At the ML-r²SCAN level, Mg3ZnP4O14 (space group P31m) shows a high-frequency dielectric constant ε∞ of 2.62.

At the ML-r²SCAN+rVV10 level, 2L-CuBiP2O6 (remark: this method failed a lab check) shows a work of separation of 0.357 J/m^2.

According to ML-r²SCAN, amorphous SiO2/HfO2 with an oxide layer of 75% Ga and 25% V (remark: a learned potential made the glass; this method failed a lab check; the HfO2 is largely crystalline) has a shift in threshold voltage of 0.076 V.

At the ML-r²SCAN level, the (001) surface plane of Ca16Si15O46(CO2) (space group P-1, triclinic) shows a γ_surf of 0.98 J/m^2.

At the ML-r²SCAN+rVV10 level, the monolayer BiOBr/Au (100) interface shows a work of adhesion W_adh for rigid separation of 0.41 J/m^2.

According to ML-r²SCAN, a KZnInSe3(010) slab (space group Cmcm, orthorhombic) (from the bulk band edges) has a VBM depth below vacuum of 3.48 eV.

According to ML-HSE06 + spin-orbit coupling, an InxGa1−xSb (x = 0.125)/In0.3125Ga0.6875As0.25Sb0.75 heterostructure on a (001) Hg0.6875Cd0.3125Se substrate (remark: this method failed a lab check) has a valence band discontinuity ΔEv (positive if higher in In0.125Ga0.875Sb) of 0.08 eV.

According to ML-r²SCAN, Ni6V2Al (space group P-1, triclinic) has a plasma frequency of 2.40 eV.